Machine-learning estimates, not calculations

1. InGaZnO4 (P2/m, No. 10), complex formed by lutetium incorporated on the gallium sublattice and yttrium incorporated on the zinc sublattice, ordered alloy: ML-estimated HSE06 hybrid DFT binding energy of the complex ((Lu_Ga–Y_Zn) (q = +1) from Lu_Ga (q = 0) + Y_Zn (q = +1), positive if bound) 0.09 eV
2. zinc-blende SiGe, complex formed by bismuth incorporated on the silicon sublattice and a nitrogen interstitial, ordered alloy: surrogate HSE06 hybrid DFT binding energy of the complex (n-type limit, EF = Ec, positive if bound) 0.53 eV
3. wurtzite GaN (P63mc, No. 186), complex formed by carbon incorporated on the gallium sublattice and rhenium incorporated on the gallium sublattice: estimated HSE06 hybrid DFT binding energy of the complex ((C_Ga–Re_Ga) (q = +4) from C_Ga (q = +1) + Re_Ga (q = +3), positive if bound) -0.33 eV
4. baddeleyite-type HfO2, complex formed by iron incorporated on the hafnium sublattice and magnesium incorporated on the hafnium sublattice: estimated HSE06 hybrid DFT binding energy of the complex ((Fe_Hf–Mg_Hf) (q = -3) from Fe_Hf (q = -1) + Mg_Hf (q = -2), positive if bound) -0.27 eV
5. beta-Ga2O3 (C2/m), Hf on Ga's site next to interstitial F: estimated HSE06 hybrid DFT binding energy of the complex ((Hf_Ga–F_i) (q = 0) from Hf_Ga (q = +1) + F_i (q = -1), positive if bound) 1.01 eV
6. rhombohedral LaAlO3 (R-3c), Mg on Al's site next to Sb on La's site: estimated HSE06 hybrid DFT binding energy of the complex ((Mg_Al–Sb_La) (q = -3) from Mg_Al (q = -1) + Sb_La (q = -2), positive if bound) -0.05 eV
7. WSe2 (P63/mmc), Sn migration by the interstitial mechanism, bulk 2H, charge +2: ML-r2SCAN meta-GGA migration barrier 1.47 eV
8. α-Al2O3 (R-3c, No. 167), complex formed by carbon incorporated on the oxygen sublattice and copper incorporated on the aluminum sublattice: ML-estimated HSE06 hybrid DFT (remark: shallow levels aren't counted) (+3/+2) thermodynamic transition level above the valence band edge 2.06 eV
9. GeO2 (P42/mnm), Co migration by the interstitial mechanism, rutile, charge 0: ML-r2SCAN meta-GGA migration barrier 0.33 eV
10. MgO (Fm-3m), F on O's site next to Nb on Mg's site: ML-predicted HSE06 hybrid DFT binding energy of the complex ((F_O–Nb_Mg) (q = +4) from F_O (q = +1) + Nb_Mg (q = +3), positive if bound) -1.53 eV
11. 4H-SiC, complex formed by boron incorporated on the carbon sublattice and a chlorine interstitial: ML-predicted HSE06 hybrid DFT (remark: shallow levels aren't counted) (+1/0) thermodynamic transition level above the valence band edge 0.66 eV
12. diamond cubic Si (Fd-3m, No. 227), complex formed by substitutional aluminum and substitutional gallium: ML-estimated HSE06 hybrid DFT (remark: shallow levels aren't counted) (-1/-2) thermodynamic transition level above the valence band edge 0.85 eV